These calculated values have been blurred a little, so none is exact.

In approximate HSE06, the ΔE_seg (In0.5Al0.5As bulk → interface) associated with C_As or C_P at the In0.5Al0.5As/InP(001) interface (1.43 x 10^14 cm^-2) is about 0.20 eV.
The approximate r2SCAN ΔE_seg (In0.25Ga0.75As bulk → interface) for Te replacing As at the interface between In0.25Ga0.75As and the GaAs(001) substrate (0.78 x 10^14 cm^-2) is 0.03 eV.
What does approximate HSE06 give for the energy change on moving the impurity from bulk silicon to the interface of interfacial Na_i in Si0.5Ge0.5/Si(110) (1.19 x 10^14 cm^-2) (remark: the alloy is an ordered stand-in)? about -0.22 eV.
Turning to Te replacing N at the interface between Al0.25Ga0.75N and the GaN(0001) substrate (2.85 x 10^14 cm^-2), the approximate r2SCAN ΔE_seg (GaN bulk → interface) amounts to about -0.08 eV.
The approximate r2SCAN value of the energy change on moving the impurity from bulk silicon to the interface for the Si0.5Ge0.5/Si(111) heterojunction with B on an interfacial Ge or Si site (0.65 x 10^14 cm^-2) (remark: the alloy is an ordered stand-in) is about -0.27 eV.
